Estimated by a model fitted to DFT

ZrPtGe(001) on VB$_{2}$(10$\bar{1}$2) | ML-estimated r²SCAN+rVV10 | work of interfacial separation: 3.64 J m-2
PdGa(100) on YSb(100) | ML-estimated r²SCAN+rVV10 | work of interfacial separation: 1.43 J m-2